Machine-learning estimates, not calculations

Q: What does ML-estimated r2SCAN+rVV10 give for a film of rhombohedral B13C2(01-15) on cubic Ir(111)?
A: The ideal work of separation (W_sep) is 4.47 J/m².

Q: What does ML-estimated r2SCAN+rVV10 give for I41/a BaWO4(101) on F-43m SiC(110)?
A: The ideal work of separation (W_sep) is 0.7 J/m².

Task: estimate the ML-estimated r2SCAN+rVV10 result for a film of bcc Li(110) on orthorhombic Pt2Ge3(100).
Answer: ideal work of separation (W_sep) 2.4 J/m²

Q: What does ML-estimated r2SCAN+rVV10 give for the Be(0001)–LaAlO3(10−14) (rhombohedral perovskite structure) interface (remark: this method failed a lab check: a work of adhesion's change between two substrates)?
A: The separation work is 1.26 J/m².

Task: estimate the ML-estimated r2SCAN+rVV10 result for Fm-3m Rh(110) on Pmmm KAuO2(001) (remark: this method failed a lab check: work of separation).
Answer: ideal work of separation (W_sep) 0.46 J/m²

Q: What does ML-estimated r2SCAN+rVV10 give for Cmcm CaAg(001) on R3m NiS(02-21)?
A: The ideal work of separation (W_sep) is 2.23 J/m².

Task: estimate the ML-estimated r2SCAN+rVV10 result for a film of tetragonal CoPt(001) on tetragonal Sr4P2O(001) (remark: this method failed a lab check: work of separation).
Answer: ideal work of separation (W_sep) 1.95 J/m²

Q: What does ML-estimated r2SCAN+rVV10 give for a film of bcc V(110) on orthorhombic ZrPtGe(100)?
A: The ideal work of separation (W_sep) is 3.9 J/m².